# Properties predicted by machine learning (not calculations)

## CrIr4Ga3 (I4/mmm, no. 139)
ML-DFT (r2SCAN) results
interband imaginary permittivity ε″ at 0.75 eV: 30.4

## TiV2Ga (F-43m, no. 216)
ML-DFT (r2SCAN) results
interband imaginary permittivity ε″ at 0.75 eV: 24.2

## Y3In2 (P3, no. 143)
ML-DFT (r2SCAN) results
interband imaginary permittivity ε″ at 0.75 eV: 41.0

## Ta9Al9Cu2 (P4/mmm, no. 123)
ML-DFT (r2SCAN) results
interband imaginary permittivity ε″ at 0.75 eV: 57

## Cs2RbMn3N4F2 (P21/m)
ML-DFT (r2SCAN) results
interband imaginary permittivity ε″ at 0.75 eV: 2.59

## Ca6Ge2ON (Fm-3m)
ML-DFT (r2SCAN) results
interband imaginary permittivity ε″ at 0.75 eV: 4.56

## LaCrGe2 (Cmcm)
ML-DFT (r2SCAN) results
interband imaginary permittivity ε″ at 0.75 eV: 29.2

## Ba9Sr5Ag12SnAu7 (P-6m2, no. 187)
ML-DFT (r2SCAN) results
interband imaginary permittivity ε″ at 0.75 eV: 36.0